We used a machine-learned model to estimate what the named method would give for every value below; these are not calculations or measurements. Some random noise has been added.

For interstitial Nb with a substitutional Se atom as its nearest neighbour in germanium (remark: all defects neutral), we find the surrogate HSE06 pair binding energy to be 1.2 eV.
The value we adopt for the surrogate HSE06 binding energy (cost of moving the two defects far apart, all species neutral) of a complex of a single Ta interstitial and F on the Ge sublattice at nearest-neighbour separation in Ge (Fd-3m) is 2.9 eV.
When Be at a site normally held by Ge as a nearest neighbour of the Au-on-Ge substitution in germanium (remark: all defects neutral) is treated with surrogate HSE06, the binding energy is 0.7 eV.
The incremental binding energy (separate cluster and interstitial minus the combined complex, all neutral) for a single B interstitial held at the Al3V cluster in silicon, according to surrogate HSE06, is 4.9 eV.
Surrogate HSE06 | Be on the Si sublattice immediately neighbouring one Co atom in an interstitial position in silicon (remark: all defects neutral) | pair binding energy | 2.3 eV
